* Rb2AlPu3O12 in R-3m: ML-r2SCAN meta-GGA separation between the lowest conduction band and the next one of the same spin 0.05 eV
* Zr6Al12Fe4Ir in I-4: ML-r2SCAN meta-GGA Poisson ratio 0.242